Rough figures, taken from calculations and perturbed at random

formula  space group  case  functional  remark  result
4H-SiC  P63mc  F on C's site next to a vacancy of Si  approximate HSE06  v_Si can rearrange into a lower defect  binding energy (positive if they attract) (F_C(+1) + v_Si(-1) → F_C–v_Si(0)) 4.22 eV
monoclinic ZrO2  -  (Ge(Zr)–Ca(Zr)) defect complex  approximate HSE06  the host may rearrange around Ca_Zr–Ge_Zr(0); the host may rearrange around Ca_Zr(0)  binding energy (positive if they attract) (between neutral defects) 0.87 eV
θ-Al2O3  C2/m  vacancy of Al next to interstitial H  approximate HSE06  v_Al(-3) may not be converged  binding energy (positive if they attract) (v_Al(-3) + H_i(+1) → v_Al–H_i(-2)) 3.48 eV
alpha-quartz SiO2  P3221  C on Si's site next to Hf on Si's site  approximate HSE06  C_Si–Hf_Si(-2) can rearrange into a lower defect; C_Si–Hf_Si(-2) has rearranged away from the named sites; the host may rearrange around C_Si–Hf_Si(-2); C_Si–Hf_Si can rearrange into a lower defect  transition level above valence band (0/-2) 6.59 eV
diamond-cubic Ge  -  migration of the Mn interstitial, q=+2, unpaired electrons: 5  approximate HSE06  -  migration barrier (in all three dimensions) 0.45 eV
diamond (C)  -  (V(C)–P(C)) defect complex  approximate HSE06  -  transition level above valence band (0/-1) 0.67 eV
hexagonal GaN  -  (V(N)–C(Ga)) defect complex  approximate HSE06  C_Ga–v_N can rearrange into a lower defect  binding energy (positive if they attract) (between neutral defects) 2.11 eV
2H-AlN  -  (C(N)–B(Al)) defect complex  approximate HSE06  B_Al–C_N(+5) has rearranged away from the named sites; B_Al–C_N(+5) may not be converged; B_Al–C_N(+3) has rearranged away from the named sites  transition level above valence band (+5/+3) 0.3 eV